Machine-learning estimates for materials that may not exist (not first-principles results):

When the Cs$_4$PoSe (111) surface [P4/mmm, tetragonal] (from the bulk band edges) is calculated with ML-hybrid DFT (HSE06), the ionization potential is 3.20 eV.

When the MgSr$_4$O$_6$ (01-12) surface [R-3c, rhombohedral] (from the bulk band edges) is calculated with ML-r²SCAN+U, the ionization potential is 2.76 eV.

We ran ML-DFT (r2SCAN) on the SmCO$_3$Cl (101) surface [Pnma, orthorhombic] (from the bulk band edges) (remark: 4f levels left out) and found that its ionization potential is 8.22 eV.

We ran ML-DFT (r2SCAN) on the CdBa$_2$B$_6$O$_{12}$ (10-14) surface [R-3c, rhombohedral] (from the bulk band edges) and found that its ionization potential is 6.66 eV.

We ran ML-DFT (r2SCAN) on the HfP$_2$O$_6$F$_2$ (11-20) surface [P-3m1, trigonal] (from the bulk band edges) and found that its ionization potential is 8.69 eV.

When the (301) surface of CdIn2SiAs4 [I-42m] (from the bulk band edges) is calculated with ML-r²SCAN+rVV10, the ionization potential is 5.18 eV.

When the NP$_3$O$_{11}$ (11-1) surface [C2/c, monoclinic] (from the bulk band edges) is calculated with ML-r²SCAN+U, the ionization potential is 9.63 eV.

We ran ML-r²SCAN+U on the RuCoGa$_2$O$_6$ (110) surface [C2/m, monoclinic] (from the bulk band edges) and found that its ionization potential is 5.43 eV.

We ran ML-r²SCAN+rVV10 on the In$_{11}$AuRb$_8$ (12-31) surface [P6$_3$/m, hexagonal] (from the bulk band edges) and found that its ionization potential is 2.67 eV.

When the (11-1) surface of Cs4Al3Sb3Te13 [P1] (from the bulk band edges) is calculated with ML-r²SCAN+rVV10, the ionization potential is 4.83 eV.

When the (100) surface of LaWN3 [Ama2] (from the bulk band edges) is calculated with ML-hybrid DFT (HSE06), the ionization potential is 4.57 eV.

When the NbBi$_3$Y$_{12}$O$_{28}$ (11-3) surface [C2/m, monoclinic] (from the bulk band edges) is calculated with ML-hybrid DFT (HSE06), the ionization potential is 7.23 eV.

When the AlScTe$_3$ (10-10) surface [P6$_3$cm, hexagonal] (from the bulk band edges) is calculated with ML-DFT (r2SCAN), the ionization potential is 5.13 eV.

We ran ML-hybrid DFT (HSE06) on the silicon ditelluride (110) surface [Ibam, orthorhombic] (from the bulk band edges) and found that its ionization potential is 5.41 eV.

We ran ML-DFT (r2SCAN) on the AlLiSiO$_4$ (01-12) surface [R3, rhombohedral] (from the bulk band edges) and found that its ionization potential is 7.59 eV.

We ran ML-DFT (r2SCAN) on the Pd$_3$RbCs$_6$Br$_{13}$ (100) surface [P4/ncc, tetragonal] (from the bulk band edges) and found that its ionization potential is 5.31 eV.

We ran ML-hybrid DFT (HSE06) on YRhF6 (01-12) [R-3, No. 148] (from the bulk band edges) and found that its ionization potential is 8.54 eV.

We ran ML-DFT (r2SCAN) on the scandium oxide (10-11) surface [R-3c, rhombohedral] (from the bulk band edges) and found that its ionization potential is 6.75 eV.

We ran ML-DFT (r2SCAN) on the B$_6$N (10-11) surface [R-3m, rhombohedral] (from the bulk band edges) and found that its ionization potential is 6.36 eV.

When the Ga$_2$PdTe$_4$ (310) surface [I4/m, tetragonal] (from the bulk band edges) is calculated with ML-hybrid DFT (HSE06), the ionization potential is 5.63 eV.

When the HfNiCa$_2$O$_6$ (102) surface [P2$_1$/c, monoclinic] (from the bulk band edges) is calculated with ML-DFT (r2SCAN), the ionization potential is 6.57 eV.

When the (10-1) surface of CaTeO3 [P21/c] (from the bulk band edges) is calculated with ML-hybrid DFT (HSE06), the ionization potential is 6.69 eV.

We ran ML-hybrid DFT (HSE06) on the zinc selenide (110) surface [F-43m, cubic] (from the bulk band edges) and found that its ionization potential is 6.28 eV.

When the (103) surface of YPO4 [I41/amd] (from the bulk band edges) is calculated with ML-hybrid DFT (HSE06), the ionization potential is 8.85 eV.

When the TiY$_2$SiTe$_7$ (320) surface [Aea2, orthorhombic] (from the bulk band edges) is calculated with ML-hybrid DFT (HSE06), the ionization potential is 5.42 eV.

We ran ML-DFT (r2SCAN) on the WZn$_2$O$_5$ (110) surface [C222$_1$, orthorhombic] (from the bulk band edges) and found that its ionization potential is 7.19 eV.

When the PtAg$_2$S$_2$ (010) surface [Immm, orthorhombic] (from the bulk band edges) is calculated with ML-hybrid DFT (HSE06), the ionization potential is 5.99 eV.

We ran ML-DFT (r2SCAN) on the (001) surface of Sb2O5 [C2/c] (from the bulk band edges) and found that its ionization potential is 8.25 eV.

We ran ML-DFT (r2SCAN) on the Ag$_2$Cu$_3$Cr$_2$Se$_4$S$_2$ (01-12) surface [R-3, rhombohedral] (from the bulk band edges) and found that its ionization potential is 5.37 eV.

When the Cd$_3$Cu$_9$O$_{16}$ (201) surface [P-4, tetragonal] (from the bulk band edges) is calculated with ML-hybrid DFT (HSE06), the ionization potential is 6.99 eV.

We ran ML-DFT (r2SCAN) on the lithium bifluoride (10-14) surface [R-3m, rhombohedral] (from the bulk band edges) and found that its ionization potential is 9.46 eV.

When the LuRbSe$_2$ (10-11) surface [R-3m, rhombohedral] (from the bulk band edges) is calculated with ML-DFT (r2SCAN), the ionization potential is 4.24 eV.